Estimates for ideal, clean interfaces

- I4/m Ti5Te4(110) on Cmcm NbB(001): ML-estimated r2SCAN+rVV10 work of separation 1.74 J/m²
- VN(100) [Fm-3m] grown on Ir3Si(001) [I4/mcm]: ML-estimated r2SCAN+rVV10 work of separation 2.78 J/m²
- FePt(001) [P4/mmm] grown on RuO2(110) [P42/mnm]: ML-estimated r2SCAN+rVV10 work of separation 3.33 J/m²
- P63/mmc Mo2GaC(10-10) on F-43m ScNiSb(110): ML-estimated r2SCAN+rVV10 (remark: this method failed a lab check: work of separation) work of separation 1.74 J/m²